Surrogate-model predictions for materials that may not exist:

compound, space group, case, method, work function φ [eV]
thorium(IV) carbide (ThC), Fm-3m, (100) facet, ML-r²SCAN, 2.8